BeCd₂S₇Te₆Zn (C2/c), zinc-site vacancy (V_Zn); ML-DD-RSH-CAM (remark: further charges may be stable); transition level below conduction band (0/-1): 0.99 eV
Mg₂Si (I4̄m2), lithium at the magnesium position (Li_Mg); ML-DD-RSH-CAM (remark: further charges may be stable); transition level below conduction band (0/-1): 0.49 eV